Note: every value here is a machine-learned estimate of the named method's result; none was calculated or measured. Some random noise has been added.

Based on estimated r²SCAN, the interfacial segregation energy for NiSi (MnP type) on Ge (111) with substitutional Sn on the Ge site at the interface (remark: an idealized interface) is estimated at -0.5 eV.
Checked the estimated r²SCAN dopant segregation energy for the Zn-on-Ge substitution at the plane of contact between ErSi (CrB type) and Ge (100) (remark: an idealized interface) and got about -1.02 eV.
The estimated r²SCAN prediction for the dopant segregation energy (best interface site relative to the semiconductor interior, negative if the interface is preferred) of interstitial Li at the interface of SiGe (100) with an overlayer of Hf5Ge3 (remark: an idealized interface) is -1.0 eV.
Note on Rh on Si (111) with a substitutional P atom at the interface (remark: an idealized interface): interfacial segregation energy with estimated r²SCAN is about -1.2 eV.
The entry for interstitial W at the junction of Au and Si (110) (remark: an idealized interface) records the estimated r²SCAN segregation energy per atom (most stable interface position minus a position inside the semiconductor) as -1.83 eV.
Estimated r²SCAN solute segregation energy (energy with the dopant at its preferred interface site less that with it in the semiconductor) for AuCu (relaxed from COD 9004223) on Si (100) with W at an interstitial site at the interface (remark: an idealized interface): -1.4 eV.
Note on the Te-on-Si substitution at the junction of amorphous Nb0.9Ti0.1O2.45 and SiGe (100) (remark: an idealized interface; a learned potential made the glass): dopant segregation energy (positive if the dopant prefers the semiconductor interior to every interface site) with estimated r²SCAN is -2.57 eV.
Next is Zr at an interstitial site at the plane of contact between Ti3Cu4 and Si (100) (remark: an idealized interface), where estimated r²SCAN puts the segregation energy (dopant energy at the best interface site minus that inside the semiconductor) at about -2.2 eV.
